Estimates for ideal, clean interfaces

Formula; Theory; Remark; Interfacial work of separation [J m⁻²]
Pm-3m PrHg(110) on Pnnm NiSb2(101); estimated r2SCAN+rVV10; -; 1.87
Pm-3m ScAl3(110) on Cmcm VB(010); estimated r2SCAN+rVV10; -; 4.22
Ir(001)/RuO₂(100) (rutile structure); estimated r2SCAN+rVV10; this method has passed no lab check, and failed one on pairs that react; 2.89
Na(110)/Ca-terminated CaTiO₃(010) (orthorhombic perovskite structure); estimated r2SCAN+rVV10; this method failed a lab check: a work of adhesion's change between two substrates; 0.48
cubic PdAs₂(110)/cubic CdSe(110); estimated r2SCAN+rVV10; this method failed a lab check: work of separation; 0.92
tetragonal ZrSiS(001)/cubic Ag(111); estimated r2SCAN+rVV10; -; 0.91
orthorhombic MoP₂(111)/hexagonal Pt₂Si₃(0001); estimated r2SCAN+rVV10; -; 2.29
cubic LuS(100)/SnSe(010) [Cmcm]; estimated r2SCAN+rVV10; this method failed a lab check: work of separation; 0.84